Surrogate-model predictions

ML-predicted r2SCAN+rVV10 gives VIr3 (100) on a Rb2PtS2 (001) substrate (remark: this method failed a lab check: work of separation) an interface separation energy of 0.64 J/m2.

ML-predicted r2SCAN+rVV10 gives P63/mmc Nb2AlC(10-10) on P6/mmm NbAu2(10-10) an interface separation energy of 3.44 J/m2.

ML-predicted r2SCAN+rVV10 gives I4/mcm Zr2Si(211) on Im-3m Nb(110) an interface separation energy of 4.13 J/m2.

ML-predicted r2SCAN+rVV10 gives Mo2C (110) with an Y (0001) overlayer (remark: this method has passed no lab check, and failed one on pairs that react) a work of interfacial separation per unit area of 3.62 J/m2.

ML-predicted r2SCAN+rVV10 predicts that MgB2 (10-10) on a TiSe2 (0001) substrate has an interface separation energy of 1.45 J/m2.

ML-predicted r2SCAN+rVV10 gives CaHCl (001) on a CaWO4 (001) substrate an interface separation energy of 0.67 J/m2.

ML-predicted r2SCAN+rVV10 gives P6322 Ni3N(11-21) on Im-3m Nb(110) an interface separation energy of 4.87 J/m2.

ML-predicted r2SCAN+rVV10 gives TbZn (110) on a TaSe3 (001) substrate an interface separation energy of 2.07 J/m2.

ML-predicted r2SCAN+rVV10 gives C-terminated WC (0001) with a CoAl (110) overlayer (remark: this method has passed no lab check, and failed one on pairs that react) a work of interfacial separation per unit area of 5.59 J/m2.

ML-predicted r2SCAN+rVV10 gives SrSn (001) on a Ru (0001) substrate an interface separation energy of 2.23 J/m2.

ML-predicted r2SCAN+rVV10 gives Ta3B2 (100) on a Ba2ZnN2 (101) substrate (remark: this method failed a lab check: work of separation) an interface separation energy of 1.68 J/m2.

ML-predicted r2SCAN+rVV10 gives Fd-3m LiGa(111) on I4/mmm Gd2BiO2(103) an interface separation energy of 0.89 J/m2.

ML-predicted r2SCAN+rVV10 gives Pd2Si (10-10) on a Nb5B6 (010) substrate an interface separation energy of 4.08 J/m2.

ML-predicted r2SCAN+rVV10 predicts that Mo (110) on a Ca2Sn (001) substrate (remark: this method failed a lab check: work of separation) has an interface separation energy of 2.19 J/m2.

ML-predicted r2SCAN+rVV10 predicts that Ta2C (01-11) on an Ag2SO4 (011) substrate (remark: this method failed a lab check: work of separation) has an interface separation energy of 2.16 J/m2.

ML-predicted r2SCAN+rVV10 predicts that Nb5Te4 (110) on a Tb (0001) substrate has an interface separation energy of 1.83 J/m2.

ML-predicted r2SCAN+rVV10 predicts that LaB6 (111) with a Cr (110) overlayer (remark: this method has passed no lab check, and failed one on pairs that react) has a work of interfacial separation per unit area of 3.12 J/m2.

ML-predicted r2SCAN+rVV10 gives Ge (110) on a KSmS2 (10-14) substrate an interface separation energy of 0.58 J/m2.

ML-predicted r2SCAN+rVV10 predicts that LaCuO3 (10-14) on a CdP2 (100) substrate (remark: this method failed a lab check: work of separation) has an interface separation energy of 1.65 J/m2.

ML-predicted r2SCAN+rVV10 gives TiSi (110) with a RuAl (110) overlayer (remark: this method has passed no lab check, and failed one on pairs that react) a work of interfacial separation per unit area of 3.57 J/m2.

ML-predicted r2SCAN+rVV10 predicts that P63/mmc Pt2B(0001) on P-31m Li2ZrF6(20-21) (remark: this method failed a lab check: work of separation) has an interface separation energy of 0.28 J/m2.

ML-predicted r2SCAN+rVV10 predicts that TiSi2 (010) (Cmcm) on a LaPb3 (111) substrate has an interface separation energy of 2 J/m2.

ML-predicted r2SCAN+rVV10 predicts that P42/n Nb3Si(100) on Fm-3m Au(100) has an interface separation energy of 3.47 J/m2.

ML-predicted r2SCAN+rVV10 gives Ti-terminated PbTiO3 (100) with a Ti (0001) overlayer (remark: this method failed a lab check: a work of adhesion's change between two substrates) a work of interfacial separation per unit area of 3.56 J/m2.

ML-predicted r2SCAN+rVV10 gives Si-terminated CoSi (111) with an In (101) overlayer (remark: this method has passed no lab check, and failed one on pairs that react) a work of interfacial separation per unit area of 2.21 J/m2.

ML-predicted r2SCAN+rVV10 gives Y2C (10-14) on a Ru5Si3 (100) substrate an interface separation energy of 3.63 J/m2.

ML-predicted r2SCAN+rVV10 gives Cd (10-10) on a TiSi2 (111) (Fddd) substrate an interface separation energy of 1.29 J/m2.

ML-predicted r2SCAN+rVV10 gives B-terminated HfB2 (0001) with a Rh (111) overlayer (remark: this method has passed no lab check, and failed one on pairs that react) a work of interfacial separation per unit area of 5.39 J/m2.

ML-predicted r2SCAN+rVV10 gives SnWO4 (010) on a CaPtF6 (01-12) substrate an interface separation energy of 0.37 J/m2.

ML-predicted r2SCAN+rVV10 gives ZrB12 (110) on a VRh3 (110) substrate an interface separation energy of 5.37 J/m2.

ML-predicted r2SCAN+rVV10 predicts that YCuS2 (100) on a Ca4P2O (110) substrate has an interface separation energy of 0.48 J/m2.

ML-predicted r2SCAN+rVV10 gives ZnSe (111)B on a Ba2NF (01-12) substrate an interface separation energy of 1.49 J/m2.